Estimates for ideal, clean interfaces

Crystal, Method, Remark, Work of separation [J/m²]
cadmium(0001) [P6_3/mmc]/copper indium diselenide (110) [I-42d] interface, ML-r2SCAN+rVV10, this method failed a lab check: work of separation, 0.6
calcium(111) coating on alumina(11−20) (corundum structure), ML-r2SCAN+rVV10, this method failed a lab check: a work of adhesion's change between two substrates, 1.4
zinc(0001) coating on vanadium disilicide (0001) (C40 structure), ML-r2SCAN+rVV10, "this method has passed no lab check, and failed one on pairs that react", 1.9
strontium indate (001) [Pnma]/SiGe(110) [F-43m] interface, ML-r2SCAN+rVV10, -, 1.7
silver(111) [Fm-3m]/Zr2Ni(211) [I4/mcm] interface, ML-r2SCAN+rVV10, -, 2.7
VTc(110) [Pm-3m]/boron arsenide (110) [F-43m] interface, ML-r2SCAN+rVV10, this method failed a lab check: work of separation, 3.4
LuPd(100) [Pm-3m]/Bi2OS2(001) [P4/nmm] interface, ML-r2SCAN+rVV10, this method failed a lab check: work of separation, 3.3
indium(101) [I4/mmm]/RbLuO2(10-14) [R-3m] interface, ML-r2SCAN+rVV10, this method failed a lab check: work of separation, 0.6
I41/amd Sn(101) on P63/mmc Ru(10-11), ML-r2SCAN+rVV10, -, 3.6
Im-3m K(110) on Fm-3m Pt(110), ML-r2SCAN+rVV10, -, 1.9
iron(100) [Im-3m]/zinc thioaluminate (100) [Fd-3m] interface, ML-r2SCAN+rVV10, this method failed a lab check: work of separation, 1.9
PdGa(100) [P2_13]/niobium-germanium(100) [Pm-3n] interface, ML-r2SCAN+rVV10, -, 3.6
In(101) on La2SiO5(100) (X1 oxyorthosilicate structure), ML-r2SCAN+rVV10, this method failed a lab check: a work of adhesion's change between two substrates, 0.7
P42/mnm IrO2(100) on Fm-3m Au(100), ML-r2SCAN+rVV10, -, 1.4
diiron boride (001) [I4/mcm]/yttrium dihydride (110) [Fm-3m] interface, ML-r2SCAN+rVV10, -, 2.6
tantalum(110) [Im-3m]/copper(110) [Fm-3m] interface, ML-r2SCAN+rVV10, -, 3.9
calcium(110) [Fm-3m]/niobium phosphide (001) [I4_1md] interface, ML-r2SCAN+rVV10, -, 2.3
cesium hexachloroplatinate (100) [Fm-3m]/cesium hexachloroplumbate(IV) (100) [Fm-3m] interface, ML-r2SCAN+rVV10, -, 0.5
molybdenum disilicide (110) [I4/mmm]/TiIr3(100) [Pm-3m] interface, ML-r2SCAN+rVV10, -, 5.3
thorium monoselenide (100) [Fm-3m]/Ti4O5(001) [I4/m] interface, ML-r2SCAN+rVV10, -, 1.2
cobalt(100) [Fm-3m]/Te2SO7(010) [Pmn2_1] interface, ML-r2SCAN+rVV10, this method failed a lab check: work of separation, 0.4
tantalum trisulfide (10-2) [P2_1/m]/lead(100) [Fm-3m] interface, ML-r2SCAN+rVV10, -, 0.4
lanthanum oxyfluoride (101) [P4/nmm]/Ba2ZnBi2(110) [Ibam] interface, ML-r2SCAN+rVV10, -, 0.4
P63/mmc MnSb(10-10) on R-3m B6P(10-11), ML-r2SCAN+rVV10, this method failed a lab check: work of separation, 2.1